Machine-learning estimates, not calculations

compound, symmetry, system, theory, remark, result
diamond-cubic Ge, Fd-3m, Ba on Ge's site next to Te on Ge's site, ML-predicted HSE06, shallow levels aren't counted, E(0/+1) - E_VBM 0.25 eV
β-Ga₂O₃, -, Cd dopant on a Ga site complexed with an Al dopant on a Ga site, estimated HSE06, shallow levels aren't counted, E(0/+1) - E_VBM 0.58 eV
hexagonal La₂O₃, "P-3m1, No. 164", La-site vacancy complexed with a W dopant on a La site, ML-predicted HSE06, shallow levels aren't counted, E(−3/−2) - E_VBM 4.62 eV
zinc-blende ZnS, -, O interstitial complexed with a C dopant on a S site, ML-HSE06, shallow levels aren't counted, E(−4/−2) - E_VBM 3.07 eV
monoclinic ZrO2, P21/c, I on O's site next to interstitial Zr, ML-HSE06, shallow levels aren't counted, E(+2/+3) - E_VBM 4.06 eV
zinc-blende ZnTe, -, "Si interstitial migration, q = 0", estimated r²SCAN, -, migration barrier 0.55 eV
zinc-blende CdTe, F-43m, interstitial Co next to interstitial Cu, surrogate HSE06, -, "association energy ((Coᵢ–Cuᵢ)⁺² formed from Coᵢ⁺¹ + Cuᵢ⁺¹, positive means attraction) -0.17 eV"
MgO, Fm-3m, Sc on Mg's site next to interstitial Mn, ML-estimated HSE06, shallow levels aren't counted, E(+3/+4) - E_VBM 1.14 eV
anatase TiO₂, -, "diffusion of the Br_O-V_O complex, q = +3", surrogate r²SCAN, -, migration barrier 2.03 eV
alpha-quartz SiO₂, "P3₂21, No. 154", K interstitial complexed with a H interstitial, ML-estimated HSE06, shallow levels aren't counted, E(−2/0) - E_VBM 7.69 eV
sphalerite ZnSe, -, K interstitial complexed with a Cu interstitial, ML-predicted HSE06, shallow levels aren't counted, E(0/+2) - E_VBM 1.9 eV
hafnon (HfSiO₄), -, Zn dopant on a Hf site complexed with an Ag dopant on a Si site, ML-predicted HSE06, shallow levels aren't counted, E_CBM - E(−4/−3) 4.25 eV
zinc-blende GaP, -, "O interstitial migration, q = -2", ML-HSE06, -, migration barrier 1.8 eV
zinc-blende GaAs, "F-43m, No. 216", As antisite on the Ga site complexed with an Al dopant on a Ga site, surrogate HSE06, -, "association energy ((Al_Ga–As_Ga)⁺¹ formed from Al_Ga⁰ + As_Ga⁺¹, positive means attraction) 0.03 eV"
zircon-type ZrSiO₄, -, Cr interstitial complexed with an Y dopant on a Zr site, ML-predicted HSE06, -, "association energy ((Y_Zr–Crᵢ)⁰ formed from Y_Zr⁻¹ + Crᵢ⁺¹, positive means attraction) 0.64 eV"
bcc Nb, -, diffusion of the S_Nb-V_Nb complex, estimated r²SCAN, -, migration barrier 1.07 eV